Machine-learning estimates, not calculations

- zinc-blende SiGe, nearest-neighbour configuration of the Mn-on-Si substitution and Bi at a site normally held by Si, an ordered alloy: estimated HSE06 complex binding energy, Bi_Si(+1) + Mn_Si(-1) → Bi_Si–Mn_Si(0) 0.43 eV
- Hf0.5Zr0.5O2 in hafnia's polar orthorhombic form, with Hf and Zr in alternate (001) planes, complex of a Sr atom occupying a Hf site and an O interstitial: surrogate HSE06 binding energy for all-neutral constituents 1.46 eV
- ZrO2 (P42/nmc), interstitial Ru diffusion, tetragonal, charge +1: estimated r2SCAN kinetic barrier to long-range diffusion 2.22 eV
- β-Ga2O3, S on O's site next to interstitial Cr: ML-predicted HSE06 reaction energy gain for S_O(0) + Cr_i(0) → S_O–Cr_i(0) 0.14 eV
- α-quartz GeO2 (P3121), substitutional Zn on the Ge site in the first coordination shell of Mo at a site normally held by Ge: estimated HSE06 pair binding energy (Mo_Ge(+2) + Zn_Ge(-2) → Mo_Ge–Zn_Ge(0)) 3.27 eV
- wurtzite GaN, V_N-Ga_i complex: surrogate HSE06 (remark: shallow levels aren't counted) 0/-1 thermodynamic level (from VBM) 3.17 eV
- monoclinic HfO2, nearest-neighbour configuration of one O atom in an interstitial position and Y occupying one Hf site: estimated HSE06 fixed-charge binding energy for Y_Hf(-1) + O_i(-2) → Y_Hf–O_i(-3) -0.07 eV
- C (Fd-3m), nearest-neighbour configuration of N occupying one C site and Si at a site normally held by C: surrogate HSE06 (remark: shallow levels aren't counted) location of ε(0/-1) above the valence band edge 4.3 eV
- ZnS, +1 state of the Ta_Zn–V_Zn complex, zinc-blende: surrogate r2SCAN migration energy 1.73 eV
- ZnTe (F-43m), zinc vacancy beside iron replacing a zinc atom: ML-predicted HSE06 (remark: shallow levels aren't counted) (0/-1) level measured from the valence band maximum 0.3 eV
- beta-Si3N4, complex of a Sb atom occupying a Si site and a Fe_i interstitial: ML-HSE06 defect-pair binding energy for Sb_Si(-1) + Fe_i(-1) → Sb_Si–Fe_i(-2) 1.45 eV
- diamond-cubic Ge, vacancy on the Ge sublattice and Br occupying one Ge site on neighbouring sites: estimated HSE06 association energy for Br_Ge(+1) + v_Ge(-2) → Br_Ge–v_Ge(-1) 3.14 eV
- In2O3, N interstitial in charge state -3, bixbyite: ML-HSE06 migration barrier 2.03 eV
- wurtzite ZnO, N on O's site next to Y on Zn's site: ML-HSE06 (remark: shallow levels aren't counted) transition level above valence band (+1/0) 0.82 eV
- α-quartz SiO2 (P3221), B_Si substitutional defect with a single K atom replacing Si as its nearest neighbour: surrogate HSE06 complex binding energy for total charge -2 1.22 eV
- TiO2, Zn(Ti) diffusing via V(Ti), q = -6, anatase: surrogate r2SCAN migration barrier 2.04 eV
- 4H-SiC (P63mc), Te in place of one Si atom paired with a C atom at an interstitial site: ML-HSE06 pair binding energy (Te_Si(0) + C_i(-1) → Te_Si–C_i(-1)) 1.89 eV
- GaAs, +2 state of Fe_i, zinc-blende: surrogate HSE06 rate-limiting migration barrier 0.67 eV
- α-Al2O3, As atom occupying an O site next to Cl at an O site: surrogate HSE06 binding energy in the neutral charge state 5.28 eV
- zinc-blende InP, Ti on In's site next to Ti on In's site: ML-predicted HSE06 association energy for Ti_In(0) + Ti_In(+1) → Ti_In–Ti_In(+1) 0.05 eV
- fluorite CaF2, Sc_Ca-O_i pair: ML-predicted HSE06 binding energy associated with Sc_Ca(+1) + O_i(0) → Sc_Ca–O_i(+1) 0.21 eV
- bixbyite Y2O3, complex of an Al_Y substitution and substitutional Ta on the Y sublattice: surrogate HSE06 (remark: shallow levels aren't counted) ε(+3/+2) referenced to the valence band edge 0.41 eV
- cuprite (Cu2O), Si on Cu's site next to a vacancy of O: ML-HSE06 binding energy (attraction positive) for Si_Cu(0) + v_O(0) → Si_Cu–v_O(0) 0.12 eV
- wurtzite AlN (P63mc), Be_Al-Na_i complex: ML-predicted HSE06 (remark: shallow levels aren't counted) transition level above valence band (+1/0) 0.38 eV